Estimated by a model fitted to DFT

Task: estimate the ML-estimated HSE06 result for Cd on In's site next to Cu on In's site in zinc-blende InP.
Answer: binding energy (positive if they attract) (Cd_In(-1) + Cu_In(0) → Cd_In–Cu_In(-1)) 0.15 eV

Q: What does surrogate HSE06 give for the B-on-Si substitution directly beside an interstitial N atom in α-quartz SiO2 (remark: shallow levels aren't counted)?
A: The (-1/-2) level measured from the valence band maximum is 5.56 eV.

Q: What does ML-HSE06 give for Be on Al's site next to Sn on Al's site in wurtzite AlN [P63mc]?
A: The binding energy for Be_Al(-1) + Sn_Al(+1) → Be_Al–Sn_Al(0) is 0.7 eV.

Task: estimate the surrogate HSE06 result for the nearest-neighbour pair of one N atom in an interstitial position and a single W atom replacing Ga in wurtzite GaN [P63mc] (remark: shallow levels aren't counted).
Answer: position of the +3/+2 level above the VBM 0.34 eV

Task: estimate the ML-predicted HSE06 result for a Lu atom occupying a Hf site paired with a Sn_Hf substitution in m-HfO2.
Answer: binding energy (positive if they attract) (Lu_Hf(0) + Sn_Hf(0) → Lu_Hf–Sn_Hf(0)) 0.15 eV

Q: What does ML-HSE06 give for P_Ga–V_Ga pair carrying total charge -1 in β-Ga2O3?
A: The energy barrier for diffusion (excluding formation) is 3.67 eV.

Task: estimate the surrogate HSE06 result for the nearest-neighbour configuration of the Ti_Zr substitutional defect and Sb occupying one Zr site in Hf0.5Zr0.5O2 in hafnia's polar orthorhombic form, with Hf and Zr in alternate (001) planes (remark: shallow levels aren't counted).
Answer: (+1/0) level measured from the valence band maximum 3.68 eV

Q: What does surrogate HSE06 give for the 1NN complex of a single Te vacancy with an interstitial Cu atom in zinc-blende ZnTe?
A: The binding energy (positive if they attract) (v_Te(0) + Cu_i(-1) → v_Te–Cu_i(-1)) is 0.95 eV.

Q: What does surrogate HSE06 give for the Zr-on-B substitution next to the B_N substitutional defect in h-BN [P63/mmc] (remark: shallow levels aren't counted)?
A: The depth of the +3/+1 level below the CBM is 5.15 eV.

Q: What does ML-HSE06 give for substitutional Ti on the Mg sublattice next to an extra, interstitial Cl atom in MgO [Fm-3m]?
A: The energy lowering upon pairing, Ti_Mg(+1) + Cl_i(0) → Ti_Mg–Cl_i(+1) is 0.87 eV.

Task: estimate the surrogate HSE06 result for S on Si moving with a neighbouring V_Si in the 0 charge state in SiC (4H).
Answer: diffusion barrier 5.53 eV

Task: estimate the surrogate r2SCAN result for interstitial Sb atoms in the -1 charge state in quartz-type GeO2.
Answer: kinetic barrier to long-range diffusion 1.12 eV

Q: What does estimated HSE06 give for the Li_C-H_i complex in diamond (remark: shallow levels aren't counted)?
A: The (-1/-2) level measured from the valence band maximum is 2.96 eV.

Task: estimate the surrogate HSE06 result for Sb substituting for Be and a single Mo atom replacing Be side by side in wurtzite BeO [P63mc] (remark: shallow levels aren't counted).
Answer: +3/+2 thermodynamic level below the CBM 6.57 eV

Task: estimate the surrogate HSE06 result for a single Na interstitial adjacent to a single Re atom replacing Al in α-Al2O3 (remark: shallow levels aren't counted).
Answer: ε(+3/+2) referenced to the valence band edge 2.52 eV

Task: estimate the surrogate HSE06 result for a Mn atom occupying an In site paired with Ti replacing a Ga atom in crystalline InGaZnO4, with Ga and Zn ordered in rows.
Answer: binding energy for Mn_In(0) + Ti_Ga(+1) → Mn_In–Ti_Ga(+1) 0.08 eV

Q: What does ML-estimated HSE06 give for a single P atom replacing S and a single I atom replacing S side by side in 2H-MoS2 [P63/mmc]?
A: The binding energy (positive if they attract) (I_S(+1) + P_S(-1) → I_S–P_S(0)) is 0.38 eV.

Task: estimate the estimated HSE06 result for Si on Sn's site next to Y on Sn's site in rutile SnO2.
Answer: Fermi-level-dependent binding energy at the valence band's top 0.69 eV

Task: estimate the estimated HSE06 result for the O_N-Ni_i pair in orthorhombic Si2N2O (remark: shallow levels aren't counted).
Answer: ε(+2/+1) − E_V 0.79 eV

Task: estimate the ML-HSE06 result for a P atom occupying an O site next to interstitial Be in bixbyite Y2O3.
Answer: complex binding energy with E_F at the conduction band's bottom 0.47 eV

Task: estimate the ML-predicted HSE06 result for one C atom in place of a host O atom in the first coordination shell of a single Mg atom replacing Zn in wurtzite ZnO [P63mc].
Answer: pair binding energy at total charge +2 -0.09 eV

Q: What does ML-predicted HSE06 give for a Ni_i interstitial beside Mo substituting for Sr in tetragonal SrTiO3?
A: The binding energy evaluated at mid-gap is 0.31 eV.

Q: What does surrogate HSE06 give for a Cr interstitial beside As on the P site in zinc-blende GaP?
A: The energy lowering upon pairing, As_P(0) + Cr_i(+2) → As_P–Cr_i(+2) is 0.14 eV.

Q: What does ML-predicted HSE06 give for Cl substituting for Si paired with Ge in place of one Si atom in silicon?
A: The equilibrium binding energy at the valence band's top is 0.14 eV.